Q: What does ML-r2SCAN give for DyCu4Sc [F-43m, cubic]?
A: The electrical resistivity at 300 K is 31.1 μΩ cm.

Q: What does ML-r2SCAN+rVV10 with HSE06 band edges give for I-42d CdSnAs2(110) on Fm-3m RbH(110), fit 2?
A: The valence band offset (CdSnAs2 relative to RbH) is 2.03 eV.

Task: estimate the ML-HSE06 result for a Sm_Ba center in Ba2NiCrO6 [Fm-3m, cubic] (remark: further charges may be stable; 4f levels left out).
Answer: charge-state transition level (+/0) referenced to the VBM 1.52 eV

Q: What does ML-r2SCAN+rVV10 give for Sb(BO3)(TeO3) [P21, monoclinic]?
A: The enthalpy of formation is -1.66 eV/atom.